Machine-learning estimates, not calculations

Within surrogate r2SCAN+rVV10, Pb(100) deposited on TaSi2(10-11) is found to have an ideal work of separation of 1.6 J/m^2.

PtGe(001) deposited on ZnSnP2(100) was studied in surrogate r2SCAN+rVV10 (remark: this method failed a lab check: work of separation), where its ideal work of separation equals 1.4 J/m^2.

ZnP2(001) deposited on ScTaO4(010) was studied in surrogate r2SCAN+rVV10, where its ideal work of separation equals 1 J/m^2.

Within surrogate r2SCAN+rVV10, LaPd3(111) deposited on TaMoN(001) is found to have an ideal work of separation of 1.9 J/m^2.

Within surrogate r2SCAN+rVV10, TiSb2(101) deposited on CaTe(100) (remark: this method failed a lab check: work of separation) is found to have an ideal work of separation of 0.7 J/m^2.

Within surrogate r2SCAN+rVV10, Li(110) on Na2O(111) (antifluorite structure) (remark: this method failed a lab check: a work of adhesion's change between two substrates) is found to have an ideal work of separation of 0.6 J/m^2.

Within surrogate r2SCAN+rVV10, Co2FeAl(111) deposited on Ag(100) is found to have an ideal work of separation of 2.6 J/m^2.

P-6m2 TaN(10-10) on Pm-3m RuAl(111) was studied in surrogate r2SCAN+rVV10, where its ideal work of separation equals 3.1 J/m^2.

Within surrogate r2SCAN+rVV10, YAg(111) deposited on Rb2PtS2(001) (remark: this method failed a lab check: work of separation) is found to have an ideal work of separation of 0.4 J/m^2.

Within surrogate r2SCAN+rVV10, Zr2InN(0001) deposited on TlI(111) (remark: this method failed a lab check: work of separation) is found to have an ideal work of separation of 1.3 J/m^2.

Within surrogate r2SCAN+rVV10, Co2MnSi(111) deposited on Ni3Si(110) is found to have an ideal work of separation of 5 J/m^2.

TiO(001) deposited on monoclinic HfZrO4(10-2) [ferroelectric hafnia (210)] was studied in surrogate r2SCAN+rVV10 (remark: this method failed a lab check: work of separation), where its ideal work of separation equals 2.3 J/m^2.

Within surrogate r2SCAN+rVV10, KZnF3(110) deposited on La2TiO5(001) is found to have an ideal work of separation of 1.2 J/m^2.

Within surrogate r2SCAN+rVV10, Si(100) deposited on NaAlF4(010) is found to have an ideal work of separation of 0.2 J/m^2.

Within surrogate r2SCAN+rVV10, NbGe2(0001) deposited on Ba5Nb4O15(0001) (remark: this method failed a lab check: work of separation) is found to have an ideal work of separation of 0.8 J/m^2.

Within surrogate r2SCAN+rVV10, Pd4S(100) deposited on Pt(100) is found to have an ideal work of separation of 3.7 J/m^2.